Machine-learned estimates follow: all values approximate what the named method would give, and none is a calculation or measurement. Some random noise has been added.

In the ML-estimated r2SCAN description of the Sn(100)/Al-ended 211 MAX-type V2AlC(0001) stack with Cl at a coverage of 1.00 ML between the layers (remark: not checked against measurements), the separation energy per unit area (after relaxation, impurity kept on the side that minimizes the energy) is 0.1 J/m2.
For a system consisting of Sb(0001) in contact with TiSi(210) (FeB structure) across an interface containing 8.2 atoms of Cr per square nanometre (remark: this method has passed no lab check, and failed one on pairs that react), the ML-estimated r2SCAN+rVV10 relaxed work of separation (cost per unit area of detaching the film, with the impurity on the more favourable face) is about 2.2 J/m².
In this work, the relaxed film-substrate work of separation for the Mo(110)/pseudobrookite-type Ta3N5(110) interface after the addition of 1/3 ML of H (remark: not checked against measurements) at the ML-estimated r2SCAN level is about 1.57 J/m2.
Here the relaxed adhesion energy (work per area to split the interface, minimized over which surface keeps the impurity) for Cu(001) in contact with MgB2(10-11) (aluminium diboride structure) across an interface containing 0.62 ML of S (remark: not checked against measurements) is given by ML-estimated r2SCAN as 1.4 J/m2.
For Ni(001) on N-ended TaN(11-21) (ε-TaN structure) with Cl at 3/4 monolayer coverage between them (remark: not checked against measurements), the relaxed work of separation (impurity left on the energetically preferred surface) expected from ML-estimated r2SCAN is about 2.1 J/m².
For a film of Ni(111) on rutile-type TiO2(101) with 8.0 atoms of Zr per square nanometre at the interface (remark: this method failed a lab check: a work of adhesion's change between two substrates), the impurity-modified work of separation expected from ML-estimated r2SCAN+rVV10 is 3.3 J/m².
The relaxed work of separation for TiN(001) on FeB-type HfSi(111) with B at 0.27 monolayer coverage trapped beneath the film (remark: not checked against measurements), according to ML-estimated r2SCAN, is 1.9 J/m2.
The ML-estimated r2SCAN prediction for the relaxed work of separation of the Cu(111)/Sr2TiO4(001) (K2NiF4 structure) interface with N at an areal density of 12.0 nm^-2 (remark: not checked against measurements) is 0.16 J/m2.
The ML-estimated r2SCAN+rVV10 functional places the work of adhesion (energy per area to part the interface into relaxed surfaces, leaving the impurity where the energy is lower) for an interface holding an amount of S equivalent to 3/4 ML between CuPd(110) and Hf-ended SrHfO3(101) (orthorhombic perovskite structure) (remark: this method failed a lab check: a work of adhesion's change between two substrates) at 0.59 J/m2.
The entry for the interface between Bi(0001) and Al-ended Nb2AlC(0001) (211 MAX structure) containing H at an areal density of 10.4 nm^-2 (remark: this method has passed no lab check, and failed one on pairs that react) records the ML-estimated r2SCAN+rVV10 interfacial work of separation (both surfaces relaxed, impurity retained by the one that binds it more strongly) as about 0.7 J/m2.
